tetragonal SnO2(100) covered by cubic ErNiSb(110), lattice match 2 was studied in ML-r²SCAN+rVV10 (remark: this method failed a lab check), where its work of separation equals 2.16 J/m².
Within ML-r²SCAN+rVV10, AgInTeSe in R3m is found to have an energy of formation of -0.33 eV per atom.
Within ML-DFT-r2SCAN, aluminum containing dissolved iron at 850 kelvin is found to have a free energy of segregation to grain boundaries of -0.34 eV.
GeInPt3Si in P6_3/mmc was studied in ML-DFT-r2SCAN, where its shear modulus equals 51 GPa.
Sc2V6Ga3Ni in P4mm was studied in ML-DFT-PBEsol, where its resistivity at 300 K equals 92 μΩ cm.
Within ML-DFT-r2SCAN, crystalline PtZn/a-Al2O3 (remark: a learned potential made the glass) is found to have a unrelaxed work of separation of 1.27 J/m².
Hf4Os3Zn in R-3m was studied in ML-DFT-r2SCAN, where its plasma frequency equals 2.90 eV.
The (10-10) surface of RuCoP in P-62m was studied in ML-DFT-r2SCAN, where its work function equals 4.62 eV.
Within ML-DFT-r2SCAN, molybdenum containing dissolved zirconium at 850 kelvin is found to have a free energy of segregation to grain boundaries of -0.59 eV.
Cr2O6Pd in Pnnm was studied in ML-r²SCAN+U, where its shear modulus equals 90 GPa.
Within ML-r²SCAN and r²SCAN+rVV10, B2Ba2O2Te3 in C2/m is found to have an electronic permittivity of 5.36.
Within ML-r²SCAN, without spin-orbit coupling, over all directions, O3RhSc in Pnma is found to have a mean electron mass of 2.48 electron masses.
Within ML-DFT-r2SCAN, Cu7Mg2Y3 in R-3m is found to have an energy of formation of -0.15 eV per atom.
Within ML-r²SCAN+rVV10, Mg3Zn3GaAs10 in P-4m2 is found to have an estimated band gap of 0.00 eV.
Within ML-DFT-r2SCAN, KBiTeO6 in P312 is found to have a mean electron mass of 0.62 electron masses.
Within ML-DFT-r2SCAN, non-crystalline HfO2-ZnO-Ga2O3-SiO2 (molar ratio 70.6:18.2:7:4.3) (remark: a learned potential made the glass) is found to have a static dielectric constant of 16.8.